{"compound": "Pd(110) [Fm-3m] deposited on CdF2(110) [Fm-3m], coincidence cell 2", "method": "ML-r²SCAN+rVV10 with HSE06 band edges", "remark": "this method failed a lab check", "Schottky barrier Φ_n [eV]": 0.98}
{"compound": "Nb(100) [Im-3m] deposited on Na3OCl(100) [Pm-3m]", "method": "ML-r²SCAN+rVV10 with HSE06 band edges", "remark": "this method failed a lab check", "Schottky barrier Φ_n [eV]": 0.04}
{"compound": "Au(111) [Fm-3m] deposited on CsCl(110) [Pm-3m]", "method": "ML-r²SCAN+rVV10 with HSE06 band edges", "remark": "this method failed a lab check", "Schottky barrier Φ_n [eV]": 3.87}
{"compound": "Nb5Te4(100) [I4/m] deposited on DyCl3(001) [Cmcm]", "method": "ML-r²SCAN+rVV10 with HSE06 band edges", "remark": "this method failed a lab check; 4f levels left out", "Schottky barrier Φ_n [eV]": 0.47}
{"compound": "Al(111) [Fm-3m] deposited on CaHCl(001) [P4/nmm]", "method": "ML-r²SCAN+rVV10 with HSE06 band edges", "remark": "this method failed a lab check", "Schottky barrier Φ_n [eV]": 1.83}
{"compound": "Fm-3m Rh(110) on P-6m2 InSe(0001)", "method": "ML-r²SCAN+rVV10 with HSE06 band edges", "remark": "this method failed a lab check", "Schottky barrier Φ_n [eV]": 0.25}
{"compound": "RhTe(10-10) [P6_3/mmc] deposited on ZnAl2O4(110) [Fd-3m]", "method": "ML-r²SCAN+rVV10 with HSE06 band edges", "remark": "this method failed a lab check", "Schottky barrier Φ_n [eV]": 2.84}
{"compound": "Zr3Te(110) [I-4] deposited on Sr2Ta2O7(010) [Cmcm]", "method": "ML-r²SCAN+rVV10 with HSE06 band edges", "remark": "this method failed a lab check", "Schottky barrier Φ_n [eV]": -0.04}
{"compound": "Ni3S2(10-11) [R32] deposited on WSe2(0001) [P6_3/mmc]", "method": "ML-r²SCAN+rVV10 with HSE06 band edges", "remark": "this method failed a lab check", "Schottky barrier Φ_n [eV]": 0.75}
{"compound": "Bi4Se3(0001) [R-3m] deposited on CdTe(110) [F-43m]", "method": "ML-r²SCAN+rVV10 with HSE06 band edges", "remark": "this method failed a lab check", "Schottky barrier Φ_n [eV]": 0.43}
{"compound": "ScAl3(110) [Pm-3m] deposited on LaNbO4(010) [C2/c]", "method": "ML-r²SCAN+rVV10 with HSE06 band edges", "remark": "this method failed a lab check", "Schottky barrier Φ_n [eV]": 0.52}
{"compound": "TiAl(101) [P4/mmm] deposited on YNiSb(110) [F-43m]", "method": "ML-r²SCAN+rVV10 with HSE06 band edges", "remark": "this method failed a lab check", "Schottky barrier Φ_n [eV]": 0.11}
{"compound": "Sb2Te(0001) [P-3m1] deposited on BN(111)B [F-43m], coincidence cell 2", "method": "ML-r²SCAN+rVV10 with HSE06 band edges", "remark": "this method failed a lab check", "Schottky barrier Φ_n [eV]": 4.05}
{"compound": "SrMg(100) [Pm-3m] deposited on SrGeTeO6(0001) [P312]", "method": "ML-r²SCAN+rVV10 with HSE06 band edges", "remark": "this method failed a lab check", "Schottky barrier Φ_n [eV]": 0.21}
{"compound": "ZrSi2(021) [Cmcm] deposited on LaAlO3(01-12) [R-3c]", "method": "ML-r²SCAN+rVV10 with HSE06 band edges", "remark": "this method failed a lab check", "Schottky barrier Φ_n [eV]": 2.11}
{"compound": "LaMg2(111) [Fd-3m] deposited on Ba2ZrO4(001) [I4/mmm]", "method": "ML-r²SCAN+rVV10 with HSE06 band edges", "remark": "this method failed a lab check", "Schottky barrier Φ_n [eV]": 0.33}
{"compound": "P-6m2 MoP(10-10) on I-42m Cu2CdSnTe4(001)", "method": "ML-r²SCAN+rVV10 with HSE06 band edges", "remark": "this method failed a lab check", "Schottky barrier Φ_n [eV]": 0.26}
{"compound": "NbB(001) [Cmcm] deposited on RbMnF3(110) [Pm-3m]", "method": "ML-r²SCAN+rVV10 with HSE06 band edges", "remark": "this method failed a lab check", "Schottky barrier Φ_n [eV]": 2.38}
{"compound": "Im-3m Ta(100) on Pm-3m RbCdF3(100)", "method": "ML-r²SCAN+rVV10 with HSE06 band edges", "remark": "this method failed a lab check", "Schottky barrier Φ_n [eV]": 0.31}
{"compound": "TiSi2(001) [Fddd] deposited on Si2CN4(100) [Aea2]", "method": "ML-r²SCAN+rVV10 with HSE06 band edges", "remark": "this method failed a lab check", "Schottky barrier Φ_n [eV]": 2.97}
{"compound": "Fe(110) [Im-3m] deposited on CrN(100) [Fm-3m]", "method": "ML-r²SCAN+rVV10 with HSE06 band edges", "remark": "this method failed a lab check", "Schottky barrier Φ_n [eV]": 0.38}
{"compound": "Ni3Se2(10-11) [R32] deposited on NiF2(100) [P4_2/mnm]", "method": "ML-r²SCAN+rVV10 with HSE06 band edges", "remark": "this method failed a lab check", "Schottky barrier Φ_n [eV]": 2.23}
{"compound": "ErMg(110) [Pm-3m] deposited on ScPO4(110) [I4_1/amd]", "method": "ML-r²SCAN+rVV10 with HSE06 band edges", "remark": "this method failed a lab check; 4f levels left out", "Schottky barrier Φ_n [eV]": 1.31}
{"compound": "NdGa2(10-11) [P6/mmm] deposited on ZrCl2(0001) [R3m]", "method": "ML-r²SCAN+rVV10 with HSE06 band edges", "remark": "this method failed a lab check; 4f levels left out", "Schottky barrier Φ_n [eV]": 0.56}